Task: estimate the ML-r²SCAN result for the yttrium titanium oxide Y₄Ti₃O₁₂ (R-3, rhombohedral) (at 300 K).
Answer: κ_lat without phonon-isotope scattering 2.68 W m⁻¹ K⁻¹

Task: estimate the ML-r²SCAN+rVV10 result for Mg14SnTe16 (Cm).
Answer: predicted bandgap 0.85 eV

Task: estimate the ML-r²SCAN result for Ca and Cd on each other's sites in Ca2CdO2Cl2 (C2/m) (charge: 0).
Answer: formation energy of a pair of neighbouring anti-site defects 0.71 eV

Task: estimate the ML-r²SCAN+rVV10 with HSE06 band edges result for Fm-3m Li2S(111) on Pnma CaH2(001).
Answer: barrier height for holes going from Li₂S to CaH₂ -0.19 eV

Task: estimate the ML-r²SCAN result for a (001) slab of hafnium molybdenum silicide Hf₂Mo₃Si₃ (P4/mmm, tetragonal).
Answer: specific surface energy 2.21 J/m²

Q: What does ML-r²SCAN+rVV10 give for the (101) surface of Mg7Be8InS16 (P-4)?
A: The specific surface energy is 0.79 J/m².

Q: What does ML-r²SCAN+rVV10 give for the tetragonal Mo₃B₂(110)/cubic CdSe(110) interface (remark: this method failed a lab check)?
A: The ideal work of separation (W_sep) is 2.15 J/m².

Q: What does ML-HSE06 with spin-orbit coupling give for Ca₃Sb₂O (Cmcm, orthorhombic)?
A: The predicted bandgap is 0.00 eV.

Q: What does ML-r²SCANh give for Mo₇ZnBe₇Hf₇O₃₆ (P-1, triclinic)?
A: The ΔHf is -2.84 eV per atom.

Q: What does ML-r²SCAN+rVV10 give for bilayer CuSe (remark: this method failed a lab check)?
A: The work of adhesion (Wad) is 0.374 J/m².

Task: estimate the ML-PBEsol with spin–orbit coupling result for InNi3GePdPt (C2/m).
Answer: electron-phonon resistivity at 300 K 16.1 μΩ cm

Q: What does ML-r²SCAN+rVV10 with HSE06 band edges give for an iron-for-sulfur substitution in gallium(II) sulfide (GaS) (P-6m2, hexagonal) (in the growth that favours it most) (remark: further charges may be stable)?
A: The formation energy ΔEf with the Fermi level at the center of the bandgap is 2.37 eV.

Task: estimate the ML-r²SCAN+rVV10, quasi-harmonic to first order result for potassium bismuthide (K₃Bi) (P6₃/mmc, hexagonal).
Answer: average linear CTE at room temperature (r2SCAN) 28.5 ppm/K

Task: estimate the ML-HSE result for the (211) surface of Rb2PdH4 (P42/mnm) (from the bulk band edges).
Answer: valence band maximum below the vacuum level 5.53 eV

Q: What does ML-r²SCAN give for a (10-17) slab of zirconium osmium carbide Zr₂OsC (R-3m, rhombohedral)?
A: The workfunction is 3.63 eV.

Q: What does ML-HSE give for TiSb₄SiO₁₃P₂ (P1, triclinic)?
A: The high-frequency dielectric constant is 3.59.

Q: What does ML-r²SCAN give for the barium tin oxide Ba₉Sn₄O (P1, triclinic)?
A: The static dielectric constant κ is 30.1.

Task: estimate the ML-HSE result for a sulfur antisite on the tungsten site in ordered WSe₁.₅S₀.₅ (P3m1, trigonal) (remark: further charges may be stable).
Answer: acceptor ionization energy (0/1−) 0.90 eV

Task: estimate the ML-r²SCAN+rVV10 result for amorphous La90Si10 oxide (remark: a learned potential made the glass).
Answer: formation energy per atom -3.64 eV per atom

Task: estimate the ML-r²SCAN result for Bi₃Te₄PO₁₅ (Amm2, orthorhombic) (remark: without LO-TO splitting).
Answer: highest phonon wavenumber at q = 0 (without LO–TO splitting) 990 cm-1

Task: estimate the ML-r²SCAN result for a dilute In impurity in fcc gallium.
Answer: heat of solution with respect to the pure elemental solute 0.51 eV

Q: What does ML-r²SCAN+rVV10 give for the zirconium gallium telluride Zr₂GaTe (Cmcm, orthorhombic)?
A: The predicted bandgap is 0.00 eV.

Q: What does ML-r²SCAN+rVV10 with HSE06 band edges give for a hexagonal ThIr₅(0001)/hexagonal SrAs(10-10) Schottky contact (remark: this method failed a lab check)?
A: The n-SBH is 0.03 eV.

Task: estimate the ML-r²SCAN+rVV10 with HSE06 band edges result for a hexagonal Dy(10-10)/TiO₂(101) [I4₁/amd] Schottky contact (remark: this method failed a lab check; 4f levels left out).
Answer: n-SBH 0.04 eV